Values estimated by a neural network for materials that may not exist (not calculations).

Mg₂TlInBr₆ in P3m1 by ML-r²SCAN+rVV10 -> hole DOS mass mdh 3.33 m₀
HoBiOTe₂ in P4/nmm by ML-r²SCAN+rVV10 -> hole DOS mass mdh 1.39 m₀
Rb₆Ce₂Sc₄AsSe₂O₁₂ in C2/m by ML-r²SCAN+rVV10 -> hole DOS mass mdh 7.0 m₀
Cs₄La₃BiAs₂O₁₃ in C2 by ML-r2SCAN meta-GGA -> hole DOS mass mdh 6.0 m₀
PbMnCl₄ in I4₁/amd by ML-r²SCAN+U+rVV10 -> hole DOS mass mdh 3.89 m₀
SrIn2P2 in P63/mmc by ML-r2SCAN meta-GGA -> hole DOS mass mdh 0.287 m₀
Ni₇CrTa₁₆O₄₈ in C2/m by ML-r²SCAN+U -> hole DOS mass mdh 9.5 m₀
C13H13F3O3S in Cc by ML-r²SCAN+rVV10 -> hole DOS mass mdh 13.2 m₀
Ca₃In₂H₁₂ in P-3m1 by ML-r2SCAN meta-GGA -> hole DOS mass mdh 1.37 m₀
Na6NiCl8 in Fm-3m by ML-r²SCAN+U+rVV10 -> hole DOS mass mdh 7.0 m₀
LaCuO₂ in R-3m by ML-r2SCAN meta-GGA -> hole DOS mass mdh 13.9 m₀
Cs₄Ce₆OsI₁₃ in C2/m by ML-r²SCAN+rVV10 -> hole DOS mass mdh 6.8 m₀
SrNi₂F₆ in P-31m by ML-r²SCAN+U -> hole DOS mass mdh 18.8 m₀
AgCuMgSiTe₄ in Pc by ML-r²SCAN+rVV10 -> hole DOS mass mdh 1.06 m₀
K₉Sn₁₆HCl₉F₃₅ in Cmcm by ML-r²SCAN+rVV10 -> hole DOS mass mdh 6.1 m₀
Rb4MgCu2AsBr6Cl7 in Fdd2 by ML-r²SCAN+U -> hole DOS mass mdh 5.6 m₀